Machine-learning estimates, not calculations

crystal; method; remark; work of separation [J m⁻²]
hexagonal Co(10-10)/rhombohedral Ga2O3(01-12) interface; ML-predicted r2SCAN+rVV10; this method failed a lab check: work of separation; 1.7